KGeAs (P63mc, No. 186) / ML-r2SCAN (remark: without LO-TO splitting) / highest optical phonon frequency at Γ: 262 cm-1
crystalline YMo on amorphous HfO2 / ML-r2SCAN (remark: a learned potential made the glass) / W_sep (unrelaxed): 3.69 J m⁻²
Sr4La2Si2SnO13 (P2/m, No. 10), interstitial O (O_i) / ML-r2SCAN with HSE06 band edges (remark: further charges may be stable) / (+/0) defect level above the top of the valence band: 0.92 eV
AlZn12Cr3Rh2 (P-6, No. 174) / ML-LDA / elastic shear modulus: 60 GPa
Ti13W2O32 (C2, No. 5) / ML-r2SCAN+rVV10 / electron band mass: 2.21 mₑ
Sr7ZrMn3N7O6 (Cc, No. 9) / ML-r2SCAN / E_f: -1.84 eV per atom
Rb2CaHfCu2Se2N4 (P21, No. 4) / ML-r2SCAN+rVV10 / hole effective mass: 1.32 mₑ
CaNiPtAl5 (Imm2, No. 44) / ML-r2SCAN / incompressibility: 92 GPa
Heusler Co2TaAl, neutral Al monovacancy (VAl), μ_Al at the Al-rich limit / ML-r2SCAN / formation enthalpy: 4.27 eV
Zr6PdZn (I4/mmm, No. 139) / ML-r2SCAN / elastic shear modulus: 42.2 GPa
amorphous ZrBiOx (Zr:Bi = 83:17) / ML-r2SCAN+rVV10 (remark: a learned potential made the glass) / ΔE_f: -3.33 eV per atom
amorphous SiO2/HfO2 with a mixed-oxide dipole layer (75% La, 25% Nb) / ML-r2SCAN (remark: a learned potential made the glass; this method failed a lab check; the HfO2 is largely crystalline) / ΔV_T: -0.504 V
BaCaTa2Mn2N6 (P21/c) / ML-PBEsol / E_f: -0.96 eV per atom
Sn (elemental tin) (I41/amd, No. 141), dilute Nb dopant / ML-r2SCAN / ΔH_sol (elemental solute reference): 1.62 eV
AlSnF5 (P3, No. 143) / ML-HSE06 / high-frequency dielectric constant: 2.51
PtCo2Al9 (P6/mmm, No. 191) / ML-PBEsol / E_f: -0.50 eV per atom